Si in Ni at 700 K; ML-r²SCAN; grain boundary segregation free energy: -0.39 eV
tungsten containing dissolved arsenic at 600 kelvin; ML-r²SCAN; grain boundary segregation free energy: -1.87 eV